Neural-network predictions for materials that may not exist (not first-principles results)

At the ML-r2SCAN with HSE06 band edges level, the point defect V_Sm in β-RbSmMo2O8 (remark: further charges may be stable; 4f levels left out) shows a (+/0) charge transition level above the VBM of 1.3 eV.
At the ML-HSE06 level, the point defect In_Cd in CdGeAsP in #9 (remark: further charges may be stable) shows a (+/0) charge transition level above the VBM of 1.1 eV.